Compound; Space group; Method; Remark; Result
orthorhombic perovskite-structured LaScO3(100) covered by Mg(0001); -; ML-r²SCAN+rVV10; this method failed a lab check; interfacial cleavage energy 1.00 J m⁻²
SrFe2O4; P2_1/c; ML-HSE06; -; optical permittivity ε_opt 3.78